Surrogate-model predictions for materials that may not exist

crystal, space group, case, method, VBM depth below vacuum [eV]
triclinic C7F7NO5U(001) surface, P-1, from the bulk band edges, ML-r2SCAN+rVV10, 7.56
monoclinic CoF4Rb(100) surface, C2, from the bulk band edges, ML-hybrid DFT (HSE06), 9.01
trigonal magnesium arsenide (Mg3As2), P-3m1, "(0001) facet, from the bulk band edges", ML-hybrid DFT (HSE06), 3.80
triclinic C18H20Cu2I2N2O4Cr2(10-1) surface, P-1, from the bulk band edges, ML-hybrid DFT (HSE06), 5.36
monoclinic Ba2P2Si(011) surface, P21/c, from the bulk band edges, ML-r2SCAN+rVV10, 2.34
monoclinic ordered Al0.5In0.5O2(111) surface, P2/c, from the bulk band edges, ML-hybrid DFT (HSE06), 7.63
monoclinic AcO4Y(010) surface, Cm, from the bulk band edges, ML-DFT (r2SCAN), 4.46
monoclinic Br6Ca2Pd(100) surface, P21/c, from the bulk band edges, ML-r2SCAN+rVV10, 6.75